Estimates from a network trained on simulations (not first-principles results).

According to ML-r²SCAN+rVV10, K8AuO3 in R-3m has an estimated energy gap of 0.0 eV.
According to ML-r²SCAN, Gd2Ca2O5 in P-1 has an estimated energy gap of 4.0 eV.
At the ML-r²SCAN level, Ca5Pd2Nb in Pnma shows an estimated energy gap of 0.0 eV.
At the ML-r²SCAN+rVV10 level, Bi2MgTe4 in Fd-3m shows an estimated energy gap of 1.2 eV.
At the ML-r²SCAN level, PrTi5S9 in P4mm (remark: 4f levels left out) shows an estimated energy gap of 0.0 eV.
According to ML-r²SCAN+rVV10, Sn3S5 in P21/m has an estimated energy gap of 0.6 eV.
According to ML-r²SCAN, AgC3N2H6S in P-1 has an estimated energy gap of 3.6 eV.
According to ML-r²SCAN+rVV10, Al2Zn3Ag12Sn in C2 has an estimated energy gap of 0.0 eV.